A fitted model's guesses for materials that may not exist (not first-principles results)

Formula  Space group  Functional  Result
ScHPt3PbO8  Fdd2  ML-r2SCAN, quasi-harmonic to first order  r2SCAN-calculated average linear thermal expansivity at room temperature 5.9 10⁻⁶/K
C16H14N2O  P2_1/m  ML-r2SCAN, quasi-harmonic to first order  r2SCAN-calculated average linear thermal expansivity at room temperature 22.1 10⁻⁶/K
K3Al2(AsO4)3  Pna2_1  ML-r2SCAN, quasi-harmonic to first order  r2SCAN-calculated average linear thermal expansivity at room temperature 12.8 10⁻⁶/K
SrMg3Si2  C2/m  ML-r2SCAN, quasi-harmonic to first order  r2SCAN-calculated average linear thermal expansivity at room temperature 16.1 10⁻⁶/K
Nb3C2  P4/mbm  ML-r2SCAN  average linear thermal expansion coefficient at room temperature 5.2 10⁻⁶/K
Co3PtSi8  Pm-3m  ML-r2SCAN, quasi-harmonic to first order  r2SCAN-calculated average linear thermal expansivity at room temperature 8.3 10⁻⁶/K
Ir2MnGe  Fm-3m  ML-r2SCAN  average linear thermal expansion coefficient at room temperature 9.6 10⁻⁶/K
ZnAlIO6  P-31c  ML-r2SCAN  average linear thermal expansion coefficient at room temperature 9.3 10⁻⁶/K
Ti2VN  I-43m  ML-r2SCAN  average linear thermal expansion coefficient at room temperature 6.0 10⁻⁶/K
LiN3  Pnnm  ML-r2SCAN, quasi-harmonic to first order  r2SCAN-calculated average linear thermal expansivity at room temperature 39.4 10⁻⁶/K
Zr2SiO6  P2_1/c  ML-r2SCAN  average linear thermal expansion coefficient at room temperature 5.4 10⁻⁶/K
Cd4SbP3  Pc  ML-r2SCAN  average linear thermal expansion coefficient at room temperature 11.5 10⁻⁶/K